Approximate values from a learned model for known or invented materials (not first-principles results)

orthorhombic YRhGe(210) slab in Pnma, orthorhombic
functional: ML-r²SCAN+rVV10
surface energy σ: 1.61 J m-2

orthorhombic Ca2CdSb2(001) slab in Pnma, orthorhombic
functional: ML-r²SCAN
surface energy σ: 0.57 J m-2